| Formula | Space group | Method | Result |
|---|---|---|---|
| C₃KN₅O₄ | P6₃/m | ML-r2SCAN meta-GGA | ε_inf 2.82 |
| C9H6BrClO | P21/c | ML-r2SCAN meta-GGA | formation energy from the elements -0.10 eV/atom |